Approximate values: calculated results with some random noise added.

For a system consisting of H migration by the interstitial mechanism in BN (P63/mmc, hexagonal, charge +1), the approximate HSE06 hybrid DFT migration barrier in the (0 0 1) plane is about 0.76 eV.
Approximate r2SCAN meta-GGA puts the migration barrier in all three dimensions for bromine hopping between interstitial positions in zinc-blende boron nitride (No. 216, q=+1) at 5.51 eV.
The [0 1 0] migration barrier that approximate r2SCAN meta-GGA assigns to cobalt hopping between interstitial positions in orthorhombic yttrium(III) fluoride (No. 62, q=+3) (remark: At the highest saddle the closed shell isn't the lowest electronic state; If the spin changes on the way, to 4 unpaired electrons, the barrier in r2SCAN could be as low as 2.11 eV; If the spin changes on the way, to 4 unpaired electrons, the barrier in HSE06 could be as low as 1.87 eV; If the spin changes on the way, to 2 unpaired electrons, the barrier in r2SCAN in the smaller cell could be as low as 2.62 eV) is about 3.04 eV.
Approximate r2SCAN meta-GGA | gold hopping between interstitial positions in zinc-blende boron monoarsenide (No. 216, q=-1) | migration barrier in the (1 1 -1) plane | 1.57 eV
Based on approximate r2SCAN meta-GGA, the migration barrier in all three dimensions for vacancy-assisted diffusion of substitutional palladium on cobalt sites in hcp cobalt metal (No. 194) is estimated at 0.9 eV.
Density functional theory with approximate HSE06 hybrid DFT puts the migration barrier in the (0 0 1) plane for zinc hopping between interstitial positions in hexagonal boron nitride (No. 194, q=0) at 0.06 eV.
Evaluating the migration barrier in the (-1 0 2) plane for calcium hopping between interstitial positions in monoclinic zirconium(IV) oxide (No. 14, q=+2) with approximate r2SCAN meta-GGA gives 1.7 eV.
For Cl migration by the interstitial mechanism in La2O3 (P-3m1, hexagonal, charge -1) (remark: In r2SCAN a form with the displaced host atom further from the guest, or the host further rearranged, lies up to 0.4 eV below the lowest compact form), the approximate r2SCAN meta-GGA migration barrier in the (0 0 1) plane is about 0.59 eV.
For the migration barrier in the (0 0 1) plane of Ni migration by the interstitial mechanism in LiTaO3 (R3c, rhombohedral, charge 0), approximate r2SCAN meta-GGA yields 0.50 eV.
According to approximate HSE06 hybrid DFT, the migration barrier in all three dimensions for sulfur hopping between interstitial positions in 3C-carborundum (No. 216, q=+2) equals 2.61 eV.
What does approximate HSE06 hybrid DFT give for the [0 1 0] migration barrier of vacancy-assisted diffusion of substitutional nitrogen on oxygen sites in β-gallium sesquioxide (No. 12, q=-1)? 4.1 eV.
What does approximate r2SCAN meta-GGA give for the migration barrier in all three dimensions of N migration by the interstitial mechanism in CdTe (F-43m, zinc-blende, charge 0, unpaired electrons: 1) (remark: The search reached its limit of time before it had tried every likely hop, so a lower path is likelier than usual)? about 0.68 eV.
